ML estimates (not calculations).

ML-r2SCAN meta-GGA gives the interchange of one Ba atom and one Ge atom in Ba3GeRhO6 [R-3c] (charge: 0) a formation energy of a pair of neighbouring anti-site defects of 4.50 eV.

ML-r2SCAN meta-GGA gives the interface between HfSb and a-HfSiO4 (remark: a learned potential made the glass) a rigid work of separation of 0.74 J/m².

ML-r2SCAN meta-GGA predicts that the interface between Al3Mn and a-ZrO2, with 7 interfacial O atoms per nm² (remark: a learned potential made the glass; this method failed a lab check) has an effective work function of 3.59 eV.

ML-r2SCAN meta-GGA predicts that Ra2RuClF7 [P-4m2] has a hole effective mass of 23.5 m0.

ML-r2SCAN+rVV10 gives Tb5CS4 [I4/m] a formation energy of -2.06 eV/atom.

ML-r2SCAN meta-GGA gives Cs3BSe3O12 [P2_1/c] a total (electronic + ionic) dielectric constant of 6.04.

ML-r2SCAN meta-GGA gives the (001) surface plane of TiVMo [Imma] a workfunction of 3.79 eV.

ML-r2SCAN with HSE06 band edges predicts that LuSi/AlN(10-10) (remark: this method failed a lab check) has an n-type Schottky barrier of 2.49 eV.

ML-HSE06 hybrid DFT gives the (001) surface plane of K3In(AsO4)2 [P2_1] (from the bulk band edges) a valence band maximum below the vacuum level of 7.22 eV.

ML-HSE06 hybrid DFT predicts that ordered Cd0.8Hg0.2S [R3m] has an ε∞ of 5.64.

ML-r2SCAN meta-GGA gives C28H46Ni [P-1] (temperature: 300) a direction-averaged phonon thermal conductivity of the isotopically pure crystal at 300 K from the Boltzmann transport equation with r2SCAN of 1.43 W/m·K.

ML-r2SCAN meta-GGA predicts that OsPt5Si4 [P4/mmm] has a predicted energy band gap of 0.00 eV.